Estimated by a model fitted to DFT

| Compound | Space group | System | Functional | Migration barrier [eV] |
|---|---|---|---|---|
| monoclinic HfO₂ | No. 14 | interstitial Ni diffusion, 3+ charge state | ML-estimated r2SCAN | 3.42 |